# Output of a DFT surrogate for possibly hypothetical materials (not calculations)

Ce(111) on a LaAlO₃(10−14) (rhombohedral perovskite structure) substrate / ML-r2SCAN+rVV10 (remark: this method failed a lab check) / ideal work of separation: 1.7 J/m^2
Rh₃Zn₂Ge in P-3m1, No. 164 / ML-DFT (r2SCAN) / predicted electronic band gap: 0.0 eV
Sr2Cu6As5 in I4/mmm / ML-DFT (r2SCAN) / electrical resistivity at 300 K: 52 micro-ohm cm
amorphous Ag53Lu33B14 oxynitride with 22% N / ML-r2SCAN+rVV10 (remark: a learned potential made the glass) / energy of formation: -1.8 eV per atom
amorphous Si75Hf25 oxide / ML-r2SCAN with HSE06's shift (remark: a learned potential made the glass; this method failed a lab check) / predicted Tauc gap energy ET: 6.3 eV
Fm-3m Mg2Ge(110) on Fm-3m MgO(100), fit 2 / ML-r2SCAN+rVV10 (remark: this method failed a lab check) / ideal work of separation: 0.5 J/m^2
LiRhGaAl in F-43m, No. 216 / ML-DFT (r2SCAN) / predicted electronic band gap: 0.0 eV
bilayer MgGa2Se4 / ML-r2SCAN+rVV10 (remark: this method failed a lab check) / W_sep: 0.25 J/m^2
a-AlZrHfOx (Al:Zr:Hf = 65:29:6) / ML-r2SCAN+rVV10 (remark: a learned potential made the glass) / volumetric mass density: 4.4 g/cm3
Ba₂Sr₃As₄ in P2₁/c, No. 14, P(As) defect, in the growth environment that most promotes this defect / ML-r2SCAN+rVV10 with HSE06 band edges (remark: further charges may be stable) / energy of defect formation with the Fermi level at the gap centre: 0.0 eV
KAl₃Pt in P4/nmm, No. 129 / ML-r2SCAN+rVV10 / predicted electronic band gap: 0.0 eV
a-Y-Hf-Si-Al-O-N (cation ratio Y:Hf:Si:Al = 64:14:12:10, N/(N+O) = 0.11) / ML-r2SCAN with HSE06's shift (remark: a learned potential made the glass; this method failed a lab check) / predicted Tauc gap energy ET: 4.5 eV
ZrCuNiO₄ in Cm, No. 8 / ML-r2SCAN+U / effective mass of electrons: 5 m_0
TiAl₃/Ge(110) contact / ML-DFT (r2SCAN) / specific interface energy γi: 1.0 J/m^2
KW₂O₅(AsO₄) in P2₁2₁2₁, No. 19, Vac(As) defect / ML-r2SCAN with HSE06 band edges (remark: further charges may be stable) / (+/0) defect level above the top of the valence band: 1.3 eV
ML phosphorene supported on Pt₃Sn(111) / ML-r2SCAN+rVV10 with HSE06 band edges (remark: this method failed a lab check) / n-type barrier height: 0.4 eV